Formula & Symmetry & Theory & Remark & Result \\
\hline
amorphous Ni54Se40Al6 oxide & - & ML-r²SCAN & a learned potential made the glass & ΔE$_{form}$ -1.87 eV per atom \\
Bi$_9$MoO$_4$S$_{15}$W & P2/c, no. 13 & ML-r2SCAN+rVV10 & without LO-TO splitting & highest optical phonon frequency at Γ 645 1/cm \\